ML-r2SCAN+rVV10 predicts that the (0001) Ti2PbC surface in P63/mmc has a work function of 4.76 eV. ML-r2SCAN predicts that the (10-10) YNiSn surface in P-62m has a work function of 3.41 eV. ML-r2SCAN predicts that the (100) MgAlGeCl surface in P4/nmm has a work function of 4.11 eV. ML-r2SCAN gives the (130) Sc3O4 surface in Cmcm a work function of 2.31 eV. ML-r2SCAN gives the (107) surface of Cu7Pd in I4/mmm a work function of 4.73 eV. ML-r2SCAN gives the (210) NbMgSi surface in Pnma a work function of 4.19 eV. ML-r2SCAN predicts that the (001) Y2TiN3 surface in I4/mmm has a work function of 1.73 eV. ML-r2SCAN predicts that the (100) Sr3Zn4Si4 surface in Immm has a work function of 3.57 eV.